Rough figures, taken from calculations and perturbed at random

zinc-blende InP [F-43m], nearest-neighbor pair of S substituting for P and substitutional S on the P sublattice; approximate HSE06; fixed-charge binding energy for S_P(+1) + S_P(+1) → S_P–S_P(+2) -0.2 eV
c-BN, Mg_B-Mg_B complex; approximate HSE06; binding energy of the pair in charge state -2 -0.68 eV
monoclinic HfO2, aluminum substituting for hafnium next to an In_Hf substitution; approximate HSE06 (remark: the host may rearrange around Al_Hf–In_Hf(0)); E_B (neutral) 1.17 eV
bixbyite In2O3, Ge on the In site next to N in place of one O atom; approximate HSE06 (remark: the host may rearrange around Ge_In–N_O(+5); Ge_In–N_O(+5) may not be converged); binding energy of the complex formed via Ge_In(+1) + N_O(+4) → Ge_In–N_O(+5) -0.85 eV
Ge-I, S on Ge's site next to interstitial H; approximate HSE06; binding energy for all-neutral constituents 1.21 eV
HfSiO4 [I41/amd], aluminum in place of one silicon atom next to substitutional nitrogen on the oxygen sublattice; approximate HSE06; fixed-charge binding energy for Al_Si(-1) + N_O(-1) → Al_Si–N_O(-2) -0.69 eV
bulk 2H-MoS2, nearest-neighbor pair of Se on the S site and substitutional O on the S sublattice; approximate HSE06; neutral complex dissociation energy 0.59 eV
4H-SiC [P63mc], Sc atom occupying a Si site next to interstitial H; approximate HSE06; binding energy (positive if they attract) (Fermi level at mid-gap) 2.06 eV
wurtzite GaN, complex of the Sc-on-Ga substitution and Ge substituting for Ga at nearest-neighbour separation; approximate HSE06; binding energy, neutral complex from neutral partners -0.15 eV
Hf0.5Zr0.5O2 in hafnia's polar orthorhombic form, with Hf and Zr in alternate (001) planes, Al on the Zr site next to a Ta atom occupying a Hf site; approximate HSE06; binding energy (positive if they attract) (Al_Zr(0) + Ta_Hf(+1) → Al_Zr–Ta_Hf(+1)) 0.09 eV
alpha-quartz GeO2 [P3121], Al_Ge-Hf_Ge complex; approximate HSE06; binding energy (positive if they attract) (between neutral defects) 0.21 eV
α-quartz SiO2, magnesium replacing a silicon atom next to a hydrogen atom at an interstitial site; approximate HSE06; binding energy of the pair in charge state -1 3.66 eV